Calculated results with some random noise added

| Crystal | Symmetry | Case | Theory | Remark | Result |
|---|---|---|---|---|---|
| Ga1 In1 O4 Zn1 | P2/m, monoclinic | Al atom occupying a Zn lattice site neighboring a N atom occupying an O lattice site, chemically ordered alloy | approximate HSE06 | - | ε(0/+) − Ev 1.37 eV |
| Al1 N1 | - | Si atom occupying an Al lattice site neighboring a N vacancy defect | approximate HSE06 | - | ε(+/2+) − Ev 3.14 eV |
| monoclinic HfO2 | - | Ni interstitial migration, 2+ charge state | approximate HSE06 | At the highest saddle the closed shell isn't the lowest electronic state; If the spin changes on the way, to 2 unpaired electrons, the barrier in r2SCAN could be as low as 3.27 eV; If the spin changes on the way, to 2 unpaired electrons, the barrier in HSE06 could be as low as 3.10 eV | energy barrier for migration within the (1 0 0) plane 3.8 eV |
| α-quartz SiO2 | P3221, trigonal | Hf atom occupying a Si lattice site neighboring H at an interstitial site | approximate HSE06 | - | pairing energy for Hf_{Si} (q = 0) + H_{i} (q = +1) ⇌ (Hf_{Si}–H_{i}) (q = +1) (positive = bound) 0.68 eV |
| zircon-type HfSiO4 | - | vanadium interstitial migration, 2+ charge state, unpaired electrons: 3 | approximate r²SCAN | - | barrier to migration in the [0 0 1] direction 1.55 eV |
| 4H-SiC | - | Cl atom occupying a C lattice site neighboring F at an interstitial site | approximate HSE06 | - | ε(−/0) − Ev 2.85 eV |
| Ga1 N1 | - | Al atom occupying a Ga lattice site neighboring a Ga vacancy defect | approximate HSE06 | - | ε(0/+) − Ev 0.61 eV |
| sapphire (Al2O3) | - | Zr atom occupying an Al lattice site neighboring H at an interstitial site | approximate HSE06 | - | pairing energy for Fermi level in the middle of the gap (positive = bound) -0.37 eV |
| ordered Hf0.5Zr0.5O2 | Pc, monoclinic | Ta atom occupying a Hf lattice site neighboring a Zr vacancy defect, chemically ordered alloy | approximate HSE06 | Ta_Hf–v_Zr(+1) can rearrange into a lower defect; the host may rearrange around Ta_Hf–v_Zr(+1); Ta_Hf–v_Zr can rearrange into a lower defect; v_Zr(0) can rearrange into a lower defect; the host may rearrange around v_Zr(0); v_Zr can rearrange into a lower defect | pairing energy for Fermi level at the host's own trapped hole's level (positive = bound) 0.34 eV |
| h-BN | P63/mmc, hexagonal | B-on-N antisite neighboring a Mg atom occupying a B lattice site | approximate HSE06 | B_N–Mg_B(-3) has rearranged away from the named sites; B_N–Mg_B(-3) may not be converged | pairing energy for B_{N} (q = -2) + Mg_{B} (q = -1) ⇌ (B_{N}–Mg_{B}) (q = -3) (positive = bound) -0.09 eV |
| Al1 As1 | - | O atom occupying an As lattice site neighboring an O atom occupying an As lattice site | approximate HSE06 | the host may rearrange around O_As–O_As(0) | ε(0/2+) − Ev 0.69 eV |
| In1 P1 | - | Fe interstitial migration, 2+ charge state, unpaired electrons: 4 | approximate r²SCAN | - | migration barrier in all three dimensions 1.02 eV |
| O1 Zn1 | - | Zr interstitial migration, 4+ charge state | approximate r²SCAN | In r2SCAN another form that isn't compact lies up to 0.4 eV below the one that the barrier counts from | energy barrier for migration within the (0 0 1) plane 1.81 eV |
| beta-Ga2O3 | - | In atom occupying a Ga lattice site neighboring a Ga vacancy defect | approximate HSE06 | In_Ga–v_Ga can rearrange into a lower defect; v_Ga can rearrange into a lower defect | pairing energy for neutral defects (positive = bound) 0.21 eV |
| bixbyite Sc2O3 | - | Mg interstitial migration, 2+ charge state | approximate r²SCAN | 1 of the search's elastic bands or relaxations gave no result, which could hide a lower path | migration barrier in all three dimensions 1.35 eV |
| hexagonal La2O3 | - | vacancy-mediated Be diffusion on the La sublattice, 4- charge state | approximate HSE06 | The guest and the vacancy have formal charges of one sign, so they may repel, and be kept together only by the definition | energy barrier for migration within the (0 0 1) plane 0.77 eV |
| Si | - | B on a lattice site neighboring Na at an interstitial site | approximate HSE06 | - | pairing energy for B_{Si} (q = -1) + Na_{i} (q = +1) ⇌ (B_{Si}–Na_{i}) (q = 0) (positive = bound) -0.32 eV |
| cuprite Cu2O | - | O vacancy defect neighboring H at an interstitial site | approximate HSE06 | the atom fills the vacancy | ε(−/+) − Ev 1.24 eV |
| tetragonal ZrO2 | - | Na interstitial migration, 1+ charge state | approximate r²SCAN | With this defect the whole of the smaller supercell can distort from the tetragonal structure, and fall in r2SCAN by 0.2 eV; The lowest form's or the saddle's largest moves, in the smaller cell and then in HSE06, add up to over 0.8 Å, so HSE06's value is less sure | migration barrier in all three dimensions 2.57 eV |